Surrogate-model predictions

Q: What does estimated HSE06 give for scandium on the silicon site paired with interstitial fluorine in α-quartz SiO2?
A: The neutral complex dissociation energy is 1.67 eV.

Q: What does ML-estimated HSE06 give for the Re-on-Si substitution paired with O on the N sublattice at nearest-neighbour distance in β-Si3N4?
A: The binding energy of the -1 complex is 1.63 eV.